A fitted model's guesses for known or invented materials (not first-principles results).

crystal & symmetry & system & method & remark & result \\
\hline
Sr3Pd4Rh4 & Immm & (114) face & ML-r2SCAN & - & γ_surf 1.2 J/m2 \\
YHf7O16 & Fm-3m & - & ML-PBEsol & - & room-temperature resistivity 70 μΩ·cm \\
P63/mmc C(0001)/C2/m As2Te3(100) & - & - & ML-r2SCAN+rVV10 with HSE06 band edges & this method failed a lab check & E_c − E_F at the interface 0.3 eV \\
amorphous B53Ta43Ge4 oxide & - & - & ML-r2SCAN & a learned potential made the glass & static k value 10 \\
FeRh2 & I4/mmm & (001) face & an ML model of the study of adsorption in HSE06+D4 (starting from r2SCAN's structures) & - & adsorption energy E_ads of CO calculated using HSE06 with the D4 dispersion correction -2.2 eV \\
Ag5Zn & P2/m & - & ML-r2SCAN, quasi-harmonic to first order & - & direction-averaged linear expansion coefficient α_L(300 K) computed with the r2SCAN functional 21 ppm/K \\
Mn23Ru6 & Fm-3m & (111) face & ML-RPBE & - & adsorption energy of atomic hydrogen at the GGA-RPBE level -0.6 eV \\
P21/m PbTi3O7(100) covered by I4/mcm Zr2Si(101) & - & - & ML-r2SCAN+rVV10 & this method failed a lab check & separation work 2.0 J/m2 \\
K2Ni3F8 & C2/m & - & ML-r2SCAN & - & shear modulus 18 GPa \\
TmMg2Ga3Te8 & P21 & - & ML-r2SCAN & - & static dielectric constant ε_0 11 \\
GaAs0.6875P0.3125/ZnSe on GaAs(001) & - & - & ML-HSE06+SOC & this method failed a lab check & E_c(ZnSe) - E_c(GaAs0.6875P0.3125) -0.1 eV \\
a-Te0.78Si0.22 & - & - & ML-r2SCAN with HSE06's shift & a learned potential made the glass; this method failed a lab check & predicted optical band gap (Tauc) 0.9 eV \\
BaYCuSe3 & Cmcm & substitutional Te on the Se site, under the most favorable growth conditions for the defect & ML-r2SCAN+rVV10 with HSE06 band edges & further charges may be stable & ΔH_f (E_F = E_VBM + E_g/2) 0.3 eV \\
NaNdSe2 & R-3m & neutral Se vacancy, at the Se-rich extreme & ML-r2SCAN+rVV10 & - & defect formation energy 4.8 eV \\
CsK2NbO4 & I-42m & - & ML-r2SCAN & - & electron effective mass 0.6 mₑ \\
Hf5Nb5Ir2Pt3Rh & P31m & - & ML-r2SCAN & - & unscreened plasma frequency 3.0 eV \\